# Surrogate-model predictions for materials that may not exist (not simulated directly)

When SmIrSb (space group P6/mmm) is calculated with ML-DFT (r2SCAN), the reflectance (450 nm) is 39 %.
We ran ML-DFT (r2SCAN) on YNiZn₁₁ (space group C2/m) and found that its reflectance (450 nm) is 60 %.